Estimates from a network trained on simulations

## amorphous SiO2/HfO2 with an oxide layer of Sc
ML-r2SCAN results
remark: a learned potential made the glass; this method failed a lab check; the HfO2 is largely crystalline
threshold shift: -0.12 V